Estimated by a model fitted to DFT

Si_int(+2) in Al2O3 (corundum) was studied in ML-HSE06, where its kinetic barrier to long-range diffusion equals 2.62 eV.

Within ML-estimated r2SCAN, the +2 state of interstitially diffusing He in CdTe (zinc-blende) is found to have a hopping barrier for long-range diffusion of 0.65 eV.

Within ML-predicted r2SCAN, Re atom at an interstitial site in charge state 0 in rock-salt MgO is found to have an activation energy for migration of 0.72 eV.

The interstitial Re atom in charge state +4 in β-Ga2O3 was studied in ML-r2SCAN, where its migration barrier equals 1.72 eV.

Within ML-estimated r2SCAN, the +3 state of La_B + V_B complex in zinc-blende BAs is found to have a migration barrier of 3.85 eV.

Within surrogate HSE06, Sr in interstitial configuration in charge state +2 in zinc-blende GaAs is found to have a kinetic barrier to long-range diffusion of 1.42 eV.

Zn interstitial carrying total charge +2 in diamond was studied in ML-predicted r2SCAN, where its migration barrier equals 1.17 eV.

S on As moving with a neighbouring V_As in charge state 0 in AlAs (F-43m) (zinc-blende) was studied in estimated r2SCAN, where its energy barrier for diffusion (excluding formation) equals 2.52 eV.

Ru_int in charge state +1 in InP (F-43m) (zinc-blende) was studied in surrogate r2SCAN, where its migration barrier equals 0.87 eV.

Interstitial scandium diffusion in Si3N4 (P63/m) (β-phase, charge +3) was studied in ML-predicted r2SCAN, where its long-range migration barrier equals 0.29 eV.

Migration of interstitial Ga in ZrO2 (P42/nmc) (tetragonal, charge -1) was studied in ML-predicted HSE06, where its migration barrier equals 1.23 eV.

C on interstitial sites, q = -2 in SiGe, ordered as zinc blende (the real alloy is random) was studied in ML-predicted r2SCAN, where its migration enthalpy equals 0.83 eV.

Vacancy-mediated Pd diffusion in TiSi2 (Fddd) (C54, on Si's site, paired with a vacancy of Si) was studied in ML-r2SCAN, where its migration enthalpy equals 1.22 eV.

Within estimated r2SCAN, La_Be–V_Be pair with charge -1 in wurtzite BeO is found to have a migration barrier of 2.58 eV.

Diffusing Co interstitials [+2] in GeO2 (P42/mnm) (rutile) was studied in surrogate HSE06, where its energy barrier for diffusion (excluding formation) equals 0.48 eV.

Within ML-estimated r2SCAN, the interstitial Si atom in charge state +4 in rhombohedral LaAlO3 is found to have an energy barrier for diffusion (excluding formation) of 2.29 eV.